Estimates from a network trained on simulations for real and hypothetical materials (not simulated directly):

Q: What does ML-DFT-r2SCAN give for a crystalline MoVN2/amorphous silica gate stack (remark: a learned potential made the glass)?
A: The unrelaxed interfacial separation energy per unit area is 0.81 J/m^2.

Q: What does ML-DFT-r2SCAN give for a crystalline TaVC2/amorphous zirconia gate stack (remark: a learned potential made the glass)?
A: The unrelaxed interfacial separation energy per unit area is 1.78 J/m^2.

Task: estimate the ML-DFT-r2SCAN result for a Ti3Mg/amorphous silica gate stack (remark: a learned potential made the glass).
Answer: unrelaxed interfacial separation energy per unit area 1.93 J/m^2

Task: estimate the ML-DFT-r2SCAN result for a largely disordered PdTi/amorphous hafnium oxide gate stack (remark: a learned potential made the glass).
Answer: unrelaxed interfacial separation energy per unit area 3.76 J/m^2

Task: estimate the ML-DFT-r2SCAN result for a crystalline NbRe/amorphous hafnium oxide gate stack (remark: a learned potential made the glass).
Answer: unrelaxed interfacial separation energy per unit area 3.11 J/m^2

Q: What does ML-DFT-r2SCAN give for a Ru3Ta/amorphous silica gate stack (remark: a learned potential made the glass)?
A: The unrelaxed interfacial separation energy per unit area is 1.16 J/m^2.

Q: What does ML-DFT-r2SCAN give for crystalline ScZr on amorphous ZrO2 (remark: a learned potential made the glass)?
A: The unrelaxed interfacial separation energy per unit area is 4.78 J/m^2.

Task: estimate the ML-DFT-r2SCAN result for an Y3Ta/amorphous hafnium silicate gate stack (remark: a learned potential made the glass).
Answer: unrelaxed interfacial separation energy per unit area 3.18 J/m^2

Q: What does ML-DFT-r2SCAN give for crystalline Zr3MoC4 on amorphous ZrO2 with 4.5 O/nm² between them (remark: a learned potential made the glass)?
A: The unrelaxed interfacial separation energy per unit area is 3.86 J/m^2.

Q: What does ML-DFT-r2SCAN give for a crystalline W3TiN4/amorphous zirconia gate stack, with 4.5 O/nm² at the interface (remark: a learned potential made the glass)?
A: The unrelaxed interfacial separation energy per unit area is 4.60 J/m^2.

Q: What does ML-DFT-r2SCAN give for crystalline Ni3Au on amorphous ZrO2 with 4.5 O/nm² between them (remark: a learned potential made the glass)?
A: The unrelaxed interfacial separation energy per unit area is 2.18 J/m^2.

Q: What does ML-DFT-r2SCAN give for a NiSc/amorphous zirconia gate stack (remark: a learned potential made the glass)?
A: The unrelaxed interfacial separation energy per unit area is 3.89 J/m^2.

Task: estimate the ML-DFT-r2SCAN result for a largely disordered Ni3Ta/amorphous alumina gate stack (remark: a learned potential made the glass).
Answer: unrelaxed interfacial separation energy per unit area 2.85 J/m^2

Q: What does ML-DFT-r2SCAN give for Be3Ti on amorphous SiO2 (remark: a learned potential made the glass)?
A: The unrelaxed interfacial separation energy per unit area is 2.53 J/m^2.

Task: estimate the ML-DFT-r2SCAN result for a crystalline niobium carbide/amorphous silica gate stack (remark: a learned potential made the glass).
Answer: unrelaxed interfacial separation energy per unit area 0.87 J/m^2

Q: What does ML-DFT-r2SCAN give for a crystalline AlW/amorphous hafnium silicate gate stack (remark: a learned potential made the glass)?
A: The unrelaxed interfacial separation energy per unit area is 1.64 J/m^2.

Q: What does ML-DFT-r2SCAN give for a manganese/amorphous hafnium silicate gate stack (remark: a learned potential made the glass)?
A: The unrelaxed interfacial separation energy per unit area is 1.64 J/m^2.

Q: What does ML-DFT-r2SCAN give for Cd3Ta on amorphous HfO2 (remark: a learned potential made the glass)?
A: The unrelaxed interfacial separation energy per unit area is 0.85 J/m^2.

Q: What does ML-DFT-r2SCAN give for Ti3Mo on amorphous Al2O3 (remark: a learned potential made the glass)?
A: The unrelaxed interfacial separation energy per unit area is 3.70 J/m^2.

Q: What does ML-DFT-r2SCAN give for a LuV/amorphous hafnium silicate gate stack, with 7 O/nm² at the interface (remark: a learned potential made the glass)?
A: The unrelaxed interfacial separation energy per unit area is 2.46 J/m^2.

Q: What does ML-DFT-r2SCAN give for a MoTa/amorphous alumina gate stack (remark: a learned potential made the glass)?
A: The unrelaxed interfacial separation energy per unit area is 2.65 J/m^2.

Task: estimate the ML-DFT-r2SCAN result for BaCr on amorphous HfO2 with 7 O/nm² between them (remark: a learned potential made the glass).
Answer: unrelaxed interfacial separation energy per unit area 2.68 J/m^2

Q: What does ML-DFT-r2SCAN give for a Zr3V/amorphous alumina gate stack (remark: a learned potential made the glass)?
A: The unrelaxed interfacial separation energy per unit area is 3.83 J/m^2.

Task: estimate the ML-DFT-r2SCAN result for a BaMo/amorphous zirconia gate stack (remark: a learned potential made the glass).
Answer: unrelaxed interfacial separation energy per unit area 2.66 J/m^2